Formula & Symmetry & System & Functional & Remark & Result \\
\hline
Pd & - & La at infinite dilution & ML-r2SCAN meta-GGA & - & heat of solution from its element -2.6 eV \\
amorphous Si62Sr21La17 oxynitride with 25% N & - & - & ML-r²SCAN+rVV10 & a learned potential made the glass & formation energy -2.7 eV/atom \\
platinum copper silicide (PtCu3Si) & Cmcm & (100) surface & ML-r2SCAN meta-GGA & - & surface energy 1.5 J/m² \\
MnCuBiGeO6 & Pnma & - & ML-r²SCAN+U & without LO-TO splitting & highest zone-center phonon frequency 791 cm⁻¹ \\
Au2As3P3 & R3m & - & ML-r²SCAN+rVV10 & - & formation energy 0.1 eV per atom \\
Na(110) on a LiCl(001) substrate & - & - & ML-r²SCAN+rVV10 & this method failed a lab check & work of separation 0.2 J/m² \\
amorphous S84P16 oxide & - & - & ML-r²SCAN+rVV10 & a learned potential made the glass & Young's modulus 42 GPa \\
calcium gallium copper carbide (Ca6Ga7Cu3C7) & Amm2 & - & ML-r2SCAN meta-GGA & - & resistivity at 300 K 30 μΩ cm \\
crystalline NbRu on HfSiO4 & - & - & ML-r2SCAN meta-GGA & a learned potential made the glass & unrelaxed work of separation 2.3 J/m² \\
amorphous V66Si34 oxide & - & - & ML-r²SCAN with HSE06's shift & a learned potential made the glass; this method failed a lab check & estimated Tauc gap 4.2 eV \\
YAl2InRuO8 & P-1 & - & ML-r²SCAN, without spin-orbit coupling, over all directions & - & mean electron effective mass 7 electron masses \\
strontium lutetium oxide (Sr2Lu2O5) & P2_1/m & - & ML-r2SCAN meta-GGA & - & estimated band gap 3.3 eV \\